Estimated by a model fitted to DFT

ML-r2SCAN+rVV10 predicts that rhombohedral Ni₃S₂(01-12) grown on cubic CsPbBr₃(100) (remark: this method failed a lab check: work of separation) has a work of separation (WoS) of 0.79 J/m².
ML-r2SCAN+rVV10 gives cubic BaMoO₃(111) grown on tetragonal MnGa(001) a work of separation (WoS) of 2.52 J/m².
ML-r2SCAN+rVV10 predicts that tetragonal Co₂B(101) grown on orthorhombic Ca₂SiO₄(100) (remark: this method failed a lab check: work of separation) has a work of separation (WoS) of 1.15 J/m².
ML-r2SCAN+rVV10 gives CsCl-type ThTe(111) grown on SnSe(100) (Pnma) (remark: this method failed a lab check: work of separation) a work of separation (WoS) of 1.62 J/m².
ML-r2SCAN+rVV10 predicts that NaCl-type ThSe(100) grown on monoclinic CoGe(001) has a work of separation (WoS) of 2.84 J/m².
ML-r2SCAN+rVV10 gives monoclinic HfZrO₄(001) [ferroelectric hafnia (100)] grown on cubic MgTe₂(100) a work of separation (WoS) of 0.79 J/m².
ML-r2SCAN+rVV10 predicts that marcasite-type NiSb₂(010) grown on cubic Laves phase YPt₂(110) has a work of separation (WoS) of 2.38 J/m².
ML-r2SCAN+rVV10 gives D03 Fe₃Si(100) grown on α-Al(110) a work of separation (WoS) of 3.75 J/m².
ML-r2SCAN+rVV10 gives orthorhombic Ti₉Se₂(010) grown on fcc Cu(111) a work of separation (WoS) of 2.33 J/m².
ML-r2SCAN+rVV10 gives Ni(001)/rutile-structured IrO₂(100) (remark: this method has passed no lab check, and failed one on pairs that react) an interfacial cleavage energy of 3.46 J/m².
ML-r2SCAN+rVV10 predicts that R-3 SbI3(0001) on R-3m RbSmS2(0001) has a work of separation (WoS) of 0.25 J/m².
ML-r2SCAN+rVV10 predicts that fcc Pd(100) grown on tetragonal Ba₂ZnN₂(001) (remark: this method failed a lab check: work of separation) has a work of separation (WoS) of 1.55 J/m².
ML-r2SCAN+rVV10 gives cubic MgTe₂(100) grown on cubic SnTe(100) a work of separation (WoS) of 0.34 J/m².
ML-r2SCAN+rVV10 predicts that P-62m CaAgAs(0001) on R-3m RbNdS2(0001) has a work of separation (WoS) of 0.7 J/m².
ML-r2SCAN+rVV10 gives Pm-3m ScPt3(111) on Pn-3m SiC2N4(111) (remark: this method failed a lab check: work of separation) a work of separation (WoS) of 1.55 J/m².
ML-r2SCAN+rVV10 gives Fm-3m ZrC(100) on I4/mcm Mo5Si3(100) a work of separation (WoS) of 3.43 J/m².
ML-r2SCAN+rVV10 gives cubic NiAl(110) grown on hexagonal Hf(0001) a work of separation (WoS) of 3.93 J/m².
ML-r2SCAN+rVV10 gives B2 PrMg(110) grown on tetragonal Zr₂Si(001) a work of separation (WoS) of 2.59 J/m².
ML-r2SCAN+rVV10 predicts that I4/mmm Pt2Si(100) on P63/mmc Ta2AlC(0001) has a work of separation (WoS) of 4.64 J/m².
ML-r2SCAN+rVV10 predicts that tetragonal CuInS₂(101) grown on rhombohedral RbDyO₂(10-14) has a work of separation (WoS) of 0.65 J/m².
ML-r2SCAN+rVV10 predicts that bcc K(110) grown on α2-Ti₃Al(20-21) has a work of separation (WoS) of 0.91 J/m².
ML-r2SCAN+rVV10 predicts that tetragonal BiOBr(001) grown on orthorhombic CaZrO₃(001) has a work of separation (WoS) of 0.38 J/m².
ML-r2SCAN+rVV10 predicts that cubic Mg₂Ge(111) grown on InSe(0001) (P6₃/mmc) has a work of separation (WoS) of 0.37 J/m².
ML-r2SCAN+rVV10 predicts that tetragonal VNi₃(112) grown on face-centered cubic Ag(110) has a work of separation (WoS) of 2.65 J/m².